Values estimated by a neural network for real and hypothetical materials (not calculations)

With ML-r²SCAN+rVV10, we obtain for Sn(100) on CeO2(111) (fluorite structure) (remark: this method failed a lab check) a work of separation W_sep of 0.82 J m⁻².